Rough figures, taken from calculations and perturbed at random

formula & space group & case & theory & pair binding energy ((Zr_{In}-O_{i}) (q = -1) from Zr_{In} (q = +1) + O_{i} (q = -2), positive = bound) [eV] \\
\hline
bixbyite In2O3 & Ia-3 & Zr on In's site next to interstitial O & approximate HSE06 & 1.18 \\